Estimated by a model fitted to DFT

compound & method & ideal work of separation (W$_{sep}$) [J/m²] \\
\hline
cubic ThO$_{2}$(111) with a cubic RbF(100) overlayer & ML-predicted r2SCAN+rVV10 & 0.41 \\